- Y3CoGa12 (P4/mmm, no. 123): ML-r2SCAN interband imaginary permittivity ε″ at 1 eV 47.1